Predictions of a model fitted to DFT for real and hypothetical materials

When Mn₂La₆Sb₃AsSe₅ (C2, #5) is calculated with ML-r2SCAN+rVV10, the ΔH_f is -1.74 eV atom⁻¹.
When the neutral point defect V_{Cu} in CuPdCe (Imma, #74) (copper chemical potential at its upper limit) is calculated with ML-r2SCAN, the defect formation enthalpy ΔH_f is 1.11 eV.
When amorphous MgS on In2AsP is calculated with ML-r2SCAN with hybrid band edges (remark: a learned potential made the glass; this method failed a lab check), the conduction-edge offset (MgS relative to In₂AsP) is 2.34 eV.
We ran ML-r2SCAN and r2SCAN+rVV10 on CaSrBaSbP (Cmc2₁, #36) and found that its static dielectric constant ε_0 is 15.3.
When Cr₅Sc₅As₆P₄(10-14) surface (R-3m, #166) is calculated with ML-r2SCAN, the meta-GGA (r2SCAN) adsorption energy for *H is -0.28 eV.
We ran ML-r2SCAN+rVV10 on RbLiPuTe3 (Cmcm) and found that its effective mass of electrons is 6.2 m_e.
When the (10-11) surface of Rb3Cr(OH)6 (R-3c) is calculated with ML-r2SCAN+U+rVV10, the ionisation energy is 3.28 eV.
We ran ML-r2SCAN+rVV10 with HSE06 band edges on 1L arsenene on a Sc(0001) electrode (remark: this method failed a lab check) and found that its electron barrier height is 1.18 eV.